Estimates for ideal, clean interfaces

Within surrogate r²SCAN+rVV10, cubic SrTiO₃(110) on top of monoclinic GdNbO₄(110) is found to have a separation work of 1.17 J/m2.

orthorhombic Nb₂C(201) on top of orthorhombic NiGe(001) was studied in surrogate r²SCAN+rVV10, where its separation work equals 3.41 J/m2.